Rough figures, taken from calculations and perturbed at random.

Checked the approximate HSE06 pair binding energy for ($\mathrm{La_{Hf}}$-$\mathrm{Ta_{Hf}}$)$^{-4}$ from $\mathrm{La_{Hf}}^{-1}$ + $\mathrm{Ta_{Hf}}^{-3}$ (energy released on pairing) for La on Hf's site next to Ta on Hf's site in HfO2 (Pca21) (remark: some electrons of La_Hf–Ta_Hf(-4) may be the host's own; La_Hf–Ta_Hf(-4) may not be converged; some electrons of Ta_Hf(-3) may be the host's own) and got 0.02 eV.
Estimated pair binding energy for ($\mathrm{P_{Si}}$-$\mathrm{Y_{Hf}}$)$^{0}$ from $\mathrm{P_{Si}}^{+1}$ + $\mathrm{Y_{Hf}}^{-1}$ (energy released on pairing) for P on Si's site next to Y on Hf's site in HfSiO4 (I41/amd) (approximate PBE0): about 0.5 eV.
System: scandium substituted for gallium at the interface of InAs grown on GaSb(001) (at a coverage of 1.33 × 10¹⁴ atoms cm⁻²); functional: approximate r2SCAN; E$_{rel}$ (Ga site, GaSb atomic layer 2, main interface site = 0): about 0.04 eV.
Note on $\mathrm{V_{O}}$-mediated $\mathrm{F_{O}}$ diffusion in tetragonal zirconia (q=+1) (remark: At the highest saddle the closed shell isn't the lowest electronic state): upper limit of the migration energy for three-dimensional diffusion with approximate r2SCAN is 1.82 eV.
The entry for Ge in place of Al or Ga at the interface of Al0.25Ga0.75As on GaAs(001) (1.56×10¹⁴ per cm²) records the approximate HSE06 dopant energy in bulk Al$_{0.25}$Ga$_{0.75}$As relative to bulk GaAs as 0.02 eV.
For the In$_{0.5}$Ga$_{0.5}$P/GaAs(001) interface, the approximate r2SCAN VBM of In$_{0.5}$Ga$_{0.5}$P relative to GaAs is -0.19 eV.
Approximate r²SCAN+rVV10 puts the work of interfacial separation for I41/amd Mo2N(100) on I4/mmm Pr2O2Te(102) (remark: this method failed a lab check: work of separation) at about 1.47 J m-2.
Within approximate r²SCAN+rVV10, the work of interfacial separation for the Y$_3$Ge$_5$ (001)/ThOSe (001) interface (remark: this method failed a lab check: work of separation) comes to 0.1 J m-2.
System: a $\mathrm{V_{O}}$-$\mathrm{Ga_{Mg}}$ pair in periclase (magnesium oxide); functional: approximate PBE0; pair binding energy for ($\mathrm{Ga_{Mg}}$-$\mathrm{V_{O}}$)$^{-1}$ from $\mathrm{Ga_{Mg}}^{-1}$ + $\mathrm{V_{O}}^{0}$ (energy released on pairing): about 0.80 eV.
